Estimates from a network trained on simulations for materials that may not exist (not simulated directly)

Ba5Lu2AmPtWO15 (space group No. 2) / ML-r²SCANh / total (electronic + ionic) dielectric constant 26
FeHC5O4 (space group No. 12) / ML-r²SCAN+U and HSE06 / total (electronic + ionic) dielectric constant 6.3
K2PaNp2S6 (space group No. 12) / ML-r²SCAN and r²SCAN+rVV10 / total (electronic + ionic) dielectric constant 12
NaInO2 (space group No. 141) / ML-r²SCAN / total (electronic + ionic) dielectric constant 11
Bi2TiMoO8 (space group No. 82) / ML-r²SCAN / total (electronic + ionic) dielectric constant 58
Na2Ti3Zn3As8 (space group P1) / ML-HSEsol / total (electronic + ionic) dielectric constant 21
Ce3Th2PaTe3N6 (space group P212121) / ML-r²SCAN / total (electronic + ionic) dielectric constant 34
Ba2FeAs2 (space group No. 14) / ML-r²SCAN and r²SCAN+rVV10 / total (electronic + ionic) dielectric constant 18
Y2Hf3Hg3TeO11 (space group Pnma) / ML-r²SCANh / total (electronic + ionic) dielectric constant 26
Ge5Te2S8 (space group No. 81) / ML-r²SCAN+rVV10 / total (electronic + ionic) dielectric constant 8
AlOF (space group No. 129) / ML-r²SCAN and r²SCAN+rVV10 / total (electronic + ionic) dielectric constant 7
CsTlCl4 (space group P-1) / ML-r²SCAN and r²SCAN+rVV10 / total (electronic + ionic) dielectric constant 7
Al2CO (space group P-4m2) / ML-r²SCAN / total (electronic + ionic) dielectric constant 11
SrZn(CN2)2 (space group Cmcm) / ML-r²SCAN / total (electronic + ionic) dielectric constant 9
LuTaO4 (space group No. 30) / ML-r²SCAN / total (electronic + ionic) dielectric constant 20
Ca3SbBO3 (space group No. 194) / ML-r²SCAN / total (electronic + ionic) dielectric constant 12
Na2Ga2Co2GeSeS6 (space group P-1) / ML-r²SCANh / total (electronic + ionic) dielectric constant 10
ScInCTe (space group Pna21) / ML-r²SCAN / total (electronic + ionic) dielectric constant 18
CaNi2O4 (space group No. 2) / ML-HSE06 / total (electronic + ionic) dielectric constant 11
Na2PdF6 (space group No. 136) / ML-r²SCAN / total (electronic + ionic) dielectric constant 4.4
LiCa4B3N6 (space group No. 229) / ML-r²SCAN / total (electronic + ionic) dielectric constant 14
Ca2Ti3O8 (space group No. 2) / ML-r²SCAN / total (electronic + ionic) dielectric constant 32
Zn3Te2S (space group No. 9) / ML-r²SCAN+rVV10 / total (electronic + ionic) dielectric constant 10
Zn2NiTeO6 (space group No. 15) / ML-r²SCAN+U and HSE06 / total (electronic + ionic) dielectric constant 9